1. I-42d CaGeN2(110) on Fm-3m SrSe(100): ML-r²SCAN+rVV10 with HSE06 band edges valence band discontinuity ΔE<sub>v</sub> (positive if higher in CaGeN<sub>2</sub>) -0.15 eV
2. La<sub>2</sub>Si<sub>2</sub>O<sub>7</sub> (011)/AlInN<sub>2</sub> (100) [wurtzite (11-20)] heterointerface: ML-r²SCAN+rVV10 with HSE06 band edges valence band discontinuity ΔE<sub>v</sub> (positive if higher in La<sub>2</sub>Si<sub>2</sub>O<sub>7</sub>) -1.89 eV
3. Pb<sub>2</sub>OClF (001)/NaErS<sub>2</sub> (0001) heterointerface: ML-r²SCAN+rVV10 with HSE06 band edges (remark: 4f levels left out) valence band discontinuity ΔE<sub>v</sub> (positive if higher in Pb<sub>2</sub>OClF) -2.03 eV
4. P63/mmc BN(0001) on P42/mnm SnO2(101): ML-r²SCAN+rVV10 with HSE06 band edges valence band discontinuity ΔE<sub>v</sub> (positive if higher in BN) 1.78 eV